Estimates for ideal, clean interfaces

ML-r2SCAN+rVV10 predicts that P21/m Ir4Si5(001) on P-3m1 Ag2F(01-11) has a work of separation of 2.42 J/m^2.
ML-r2SCAN+rVV10 gives a tetragonal Cu₂ZnSiTe₄(001)/zinc-blende ZnTe(100) stack a work of separation of 0.81 J/m^2.
ML-r2SCAN+rVV10 gives an orthorhombic V₃B₄(001)/tetragonal NbAs(103) stack a work of separation of 3.56 J/m^2.
ML-r2SCAN+rVV10 predicts that a hexagonal WN(101̄0)/tetragonal YB₄(110) stack has a work of separation of 2.61 J/m^2.
ML-r2SCAN+rVV10 predicts that I41md TaAs(001) on Pm-3n Nb3Au(100) has a work of separation of 4.15 J/m^2.
ML-r2SCAN+rVV10 predicts that a cubic LaMg(100)/β-BaCu₄S₃(010) stack (remark: this method failed a lab check: work of separation) has a work of separation of 1.44 J/m^2.
ML-r2SCAN+rVV10 predicts that a tetragonal BaNb₄O₆(001)/body-centered tetragonal In(110) stack has a work of separation of 0.83 J/m^2.
ML-r2SCAN+rVV10 gives a monoclinic TiO(201̄)/bcc Mo(100) stack a work of separation of 3.07 J/m^2.